Estimates for ideal, clean interfaces

When a Be (0001)/Al5C3N (0001) junction is calculated with ML-r2SCAN+rVV10 (remark: this method failed a lab check: work of separation), the work of separation W_sep is 1.23 J m-2. When a LiBr (100)/GaSb (100) junction is calculated with ML-r2SCAN+rVV10, the work of separation W_sep is 0.24 J m-2. We ran ML-r2SCAN+rVV10 on I-4 Ni3P(101) on P4/mmm CuAu(101) and found that its work of separation W_sep is 2.72 J m-2. When a ZrMo2 (110)/Sb2Te2Se (0001) junction is calculated with ML-r2SCAN+rVV10 (remark: this method failed a lab check: work of separation), the work of separation W_sep is 2.5 J m-2. When a TiSi2 (010) (Fddd)/Au (110) junction is calculated with ML-r2SCAN+rVV10, the work of separation W_sep is 2.59 J m-2. We ran ML-r2SCAN+rVV10 on a Ti5Si4 (100)/NiTe2 (0001) junction and found that its work of separation W_sep is 2.06 J m-2. We ran ML-r2SCAN+rVV10 on a LaCuO3 (11-20)/HfW2 (100) junction and found that its work of separation W_sep is 5.13 J m-2. When TiN (001) on top of Sc-terminated ScB2 (11−21) is calculated with ML-r2SCAN+rVV10 (remark: this method has passed no lab check, and failed one on pairs that react), the work of separation W_sep is 1.35 J m-2. We ran ML-r2SCAN+rVV10 on an YH2 (110)/LaMg3 (110) junction and found that its work of separation W_sep is 1.62 J m-2. When P63/mmc Zr2InN(10-10) on I41/a CaZnF4(112) is calculated with ML-r2SCAN+rVV10 (remark: this method failed a lab check: work of separation), the work of separation W_sep is 1.12 J m-2. We ran ML-r2SCAN+rVV10 on a Ti2N (110)/Ti (10-11) junction and found that its work of separation W_sep is 4.45 J m-2. When a TaMoN (001)/RuIn3 (001) junction is calculated with ML-r2SCAN+rVV10 (remark: this method failed a lab check: work of separation), the work of separation W_sep is 1.2 J m-2. When an YI3 (0001)/CaMoO4 (112) junction is calculated with ML-r2SCAN+rVV10, the work of separation W_sep is 0.25 J m-2. We ran ML-r2SCAN+rVV10 on a B13C2 (01-15)/Cr (100) junction and found that its work of separation W_sep is 4.31 J m-2. We ran ML-r2SCAN+rVV10 on P213 PdGa(111) on R-3m SrNiF6(11-20) (remark: this method failed a lab check: work of separation) and found that its work of separation W_sep is 2.22 J m-2. When a Mo2GaC (10-12)/TaRu (101) junction is calculated with ML-r2SCAN+rVV10, the work of separation W_sep is 4.42 J m-2. When Fm-3m TiN(100) on I4/mmm La2BiO2(101) is calculated with ML-r2SCAN+rVV10, the work of separation W_sep is 0.78 J m-2. When Pm-3m SrMg(100) on R-3m Ba2PCl(10-14) is calculated with ML-r2SCAN+rVV10 (remark: this method failed a lab check: work of separation), the work of separation W_sep is 0.74 J m-2. When an Y2Ti2O7 (100)/BaNiF6 (10-10) junction is calculated with ML-r2SCAN+rVV10, the work of separation W_sep is 0.98 J m-2. When a PtSb (10-10)/Al (100) junction is calculated with ML-r2SCAN+rVV10, the work of separation W_sep is 1.42 J m-2. We ran ML-r2SCAN+rVV10 on a Cu3VS4 (110)/Na2PtO2 (011) junction and found that its work of separation W_sep is 0.88 J m-2. When a Na (110)/NbRu (111) junction is calculated with ML-r2SCAN+rVV10, the work of separation W_sep is 1.67 J m-2. When a Li (110)/rhombohedral Al2O3 (01-12) junction is calculated with ML-r2SCAN+rVV10 (remark: this method failed a lab check: work of separation), the work of separation W_sep is 1.24 J m-2. We ran ML-r2SCAN+rVV10 on Be(0001) on NaF(110) (rock salt structure) (remark: this method failed a lab check: a work of adhesion's change between two substrates) and found that its work of separation W_sep is 0.54 J m-2.